Surrogate-model predictions

According to surrogate r²SCAN+rVV10, hexagonal Ti₃SiC₂ (0001) on a cubic LaZn (110) substrate has an interfacial work of separation of 3.02 J m-2.
According to surrogate r²SCAN+rVV10, hexagonal V₂GaC (0001) on a hexagonal MoN (10-11) substrate has an interfacial work of separation of 4.86 J m-2.
At the surrogate r²SCAN+rVV10 level, cubic TaN (100) on a tetragonal Zr₂Ni (101) substrate shows an interfacial work of separation of 3.4 J m-2.
According to surrogate r²SCAN+rVV10, Pm-3m Ca3SnO(110) on Cmcm TlI(010) has an interfacial work of separation of 0.68 J m-2.
At the surrogate r²SCAN+rVV10 level, cubic HfN (100) on an orthorhombic ZrSi₂ (021) substrate shows an interfacial work of separation of 2.18 J m-2.
According to surrogate r²SCAN+rVV10, tetragonal Cu₂CdSnTe₄ (001) on a hexagonal BaAgP (10-10) substrate has an interfacial work of separation of 0.83 J m-2.
According to surrogate r²SCAN+rVV10, P-6m2 MoC(10-10) on F-43m ZnSe(110) (remark: this method failed a lab check: work of separation) has an interfacial work of separation of 0.96 J m-2.
According to surrogate r²SCAN+rVV10, TiSi₂ (021) [Cmcm] on a cubic Co (111) substrate has an interfacial work of separation of 3.68 J m-2.
At the surrogate r²SCAN+rVV10 level, tetragonal NbRu (101) on a cubic Mo₃Si (100) substrate shows an interfacial work of separation of 4.5 J m-2.
At the surrogate r²SCAN+rVV10 level, cubic Ni₃Si (100) on a tetragonal Nb₃Si₂ (100) substrate shows an interfacial work of separation of 5.14 J m-2.
At the surrogate r²SCAN+rVV10 level, monoclinic TaTe₂ (20-1) on a cubic La (111) substrate shows an interfacial work of separation of 1.99 J m-2.
At the surrogate r²SCAN+rVV10 level, orthorhombic ZrGe₂ (010) on a monoclinic TiS₃ (101) substrate (remark: this method failed a lab check: work of separation) shows an interfacial work of separation of 2.01 J m-2.
At the surrogate r²SCAN+rVV10 level, P63/mmc Ti3SiC2(0001) on Pnnm InS(101) (remark: this method failed a lab check: work of separation) shows an interfacial work of separation of 3.47 J m-2.
At the surrogate r²SCAN+rVV10 level, hexagonal Re (0001) on a cubic Co (111) substrate shows an interfacial work of separation of 4.7 J m-2.
At the surrogate r²SCAN+rVV10 level, cubic RuAl (100) on an orthorhombic ThSe₂ (101) substrate (remark: this method failed a lab check: work of separation) shows an interfacial work of separation of 2.85 J m-2.
According to surrogate r²SCAN+rVV10, tetragonal In (101) on a cubic SrTl (111) substrate has an interfacial work of separation of 1.29 J m-2.
At the surrogate r²SCAN+rVV10 level, orthorhombic CrB₄ (001) on a tetragonal Li₂CN₂ (101) substrate (remark: this method failed a lab check: work of separation) shows an interfacial work of separation of 0.91 J m-2.
According to surrogate r²SCAN+rVV10, MoB₂ (01−12) covered by TiN (001) (remark: this method has passed no lab check, and failed one on pairs that react) has an interfacial work of separation of 2.09 J m-2.
At the surrogate r²SCAN+rVV10 level, cubic YB₆ (111) on a tetragonal TiAl (101) substrate shows an interfacial work of separation of 3.89 J m-2.
According to surrogate r²SCAN+rVV10, cubic ErAuSn (110) on a cubic AgSbF₆ (110) substrate has an interfacial work of separation of 2.87 J m-2.
At the surrogate r²SCAN+rVV10 level, P-6m2 ZrTe(10-11) on P63/mmc Mg(0001) shows an interfacial work of separation of 1.47 J m-2.
According to surrogate r²SCAN+rVV10, Cmcm Hf3AlN(010) on C2/m CuAl(11-2) has an interfacial work of separation of 3.92 J m-2.
According to surrogate r²SCAN+rVV10, cubic PrHg (110) on a cubic La₂Hf₂O₇ (110) substrate (remark: this method failed a lab check: work of separation) has an interfacial work of separation of 1.02 J m-2.
According to surrogate r²SCAN+rVV10, orthorhombic CaCl₂ (110) on a tetragonal InGaAs₂ (100) [zincblende (110)] substrate has an interfacial work of separation of 0.33 J m-2.
At the surrogate r²SCAN+rVV10 level, tetragonal TiH₂ (101) on a hexagonal CuScO₂ (11-22) substrate (remark: this method failed a lab check: work of separation) shows an interfacial work of separation of 1.69 J m-2.
According to surrogate r²SCAN+rVV10, orthorhombic Sb₂Se₃ (100) on a cubic LiBr (100) substrate has an interfacial work of separation of 0.23 J m-2.
According to surrogate r²SCAN+rVV10, rhombohedral RbSmS₂ (11-20) on a hexagonal MoTe₂ (0001) substrate has an interfacial work of separation of 0.33 J m-2.
At the surrogate r²SCAN+rVV10 level, Au(001) on ZrC(001) (rock salt structure) (remark: this method has passed no lab check, and failed one on pairs that react) shows an interfacial work of separation of 2.11 J m-2.
At the surrogate r²SCAN+rVV10 level, P63/mmc Tb(0001) on C2/m Ni3Sn4(20-1) shows an interfacial work of separation of 3.13 J m-2.
At the surrogate r²SCAN+rVV10 level, tetragonal NbIr (101) on a hexagonal NbGe₂ (0001) substrate shows an interfacial work of separation of 4.39 J m-2.
At the surrogate r²SCAN+rVV10 level, Fm-3m TiC(100) on I4/mcm Ta2Si(211) shows an interfacial work of separation of 3.39 J m-2.
According to surrogate r²SCAN+rVV10, hexagonal ZrTe (10-10) on a hexagonal Ti₂InN (0001) substrate has an interfacial work of separation of 2.53 J m-2.